Values estimated by a neural network for materials that may not exist (not first-principles results):

With ML-HSE06 with spin–orbit coupling, we obtain for the interface of In₀.₆₈₇₅Ga₀.₃₁₂₅As₀.₅₆₂₅Sb₀.₄₃₇₅ with GaSb grown on AlAs₀.₁₂₅Sb₀.₈₇₅(001) (remark: this method failed a lab check) a hole barrier from the first layer into the second of -0.23 eV.
Calculations on the (011) face of CoIr₃Si₄ (Pm, #6) with an ML model of the study of adsorption in HSE06+D4 (starting from r2SCAN+rVV10's structures) yield an adsorption energy of S by HSE06+D4 of -1.42 eV.
Calculations on the (001) face of TiGeRuO₆ (P2₁/c, #14) (from the bulk band edges) with ML-r²SCAN yield an ionization potential of 6.37 eV.
Calculations on SrLu₂NiO₅ (Pnma, #62) with ML-r²SCAN yield a hole mass of 3.19 m_e.
Calculations on an isolated Co impurity in Rh with ML-r²SCAN yield a heat of solution from its element of 0.16 eV.
With ML-r2SCAN+rVV10 with HSE06 band edges, we obtain for HfSiO₄ (101) on a CuCrO₂ (11̄02) substrate a valence offset (film less substrate) of -2.14 eV.
With ML-r2SCAN+U, we obtain for Ca₄Mn₅VBi₂O₂₀ (P2₁/c, #14) an energy of formation of -2.26 eV per atom.
With an ML model of a dielectric-dependent hybrid with spin–orbit coupling, we obtain for the interface of SrHf₀.₂₅Ge₀.₇₅O₃ with LaScO₃ grown on Ba₀.₅Pb₀.₅Hf₀.₂₅Sn₀.₇₅O₃(001) (remark: this method failed a lab check) a hole barrier from the first layer into the second of 0.14 eV.
Calculations on AcNbO₄ (I4₁/a, #88) with ML-r²SCAN yield an electronic permittivity of 3.99.
Calculations on Nd on Cd's site in MgBeCd2Se4 (I-42m) with ML-r2SCAN+rVV10 with HSE06 band edges (remark: further charges may be stable; 4f levels left out) yield a transition level above valence band (0/-1) of 2.67 eV.
Calculations on PtMn₄Ge₆ (Fmm2, #42) with ML-r²SCAN yield a bulk modulus of 82 GPa.
With ML-r2SCAN+rVV10 with HSE06 band edges, we obtain for C2/c LaNbO4(010) on P63/mmc LiO(11-20) a valence offset (film less substrate) of -0.82 eV.